1. W5Ga4 (P-4m2): ML-r2SCAN meta-GGA cohesive energy 5.6 eV/atom
2. Tl2Al3(AsF6)F6 (R-3m): ML-r2SCAN+rVV10 cohesive energy 4.8 eV/atom
3. lanthanum tantalum nitride La2Ta3N5 (P-6m2): ML-r2SCAN meta-GGA cohesive energy 6.9 eV/atom
4. Be4Si2SnGeN8 (P-1): ML-r2SCAN meta-GGA cohesive energy 5.3 eV/atom
5. Tm-Pt compound TmPt (P63/mmc): ML-r2SCAN meta-GGA cohesive energy 6.3 eV/atom
6. lanthanum uranium oxide La9U4O3 (P63/mmc): ML-r2SCAN meta-GGA cohesive energy 5.2 eV/atom
7. zirconium nickel iron phosphide ZrNiFeP2 (I-4m2): ML-r2SCAN meta-GGA cohesive energy 5.2 eV/atom
8. W3GeCo4Sn4 (Pm): ML-r2SCAN meta-GGA cohesive energy 4.9 eV/atom
9. potassium nickel protactinium sulfide KNiPaS3 (Cmcm): ML-r2SCAN meta-GGA cohesive energy 5.0 eV/atom
10. RbRaScWO6 (P3m1): ML-r2SCAN meta-GGA cohesive energy 6.1 eV/atom
11. Mg2GaGe2P5 (C2221): ML-r2SCAN meta-GGA cohesive energy 3.5 eV/atom
12. AuSbSe2 (R-3m): ML-r2SCAN meta-GGA cohesive energy 2.8 eV/atom